Properties predicted by machine learning for possibly hypothetical materials:

Zr2N2Po (space group P42/nmc), (110) surface, from the bulk band edges
functional: ML-HSE06 hybrid DFT
E_vac − E_VBM: 4.33 eV

YAg/c-BN(110) contact
functional: ML-r2SCAN with HSE06 band edges
remark: this method failed a lab check
electron Schottky barrier: 2.76 eV